RbNi2P2 [I41/amd] was studied in ML-r²SCAN, where its bulk modulus B equals 46.1 GPa.